crystal; functional; remark; result
Al0.75Ga0.25Sb/In0.0625Al0.9375As on GaSb(001); ML-HSE06 + spin-orbit coupling; this method failed a lab check; band offset CBM(In0.0625Al0.9375As) − CBM(Al0.75Ga0.25Sb) -0.60 eV
In0.3125Al0.5625Ga0.125Sb/In0.4375Al0.4375Ga0.125Sb heterostructure grown on GaSb(001); ML-HSE06 + spin-orbit coupling; this method failed a lab check; band offset CBM(In0.4375Al0.4375Ga0.125Sb) − CBM(In0.3125Al0.5625Ga0.125Sb) -0.11 eV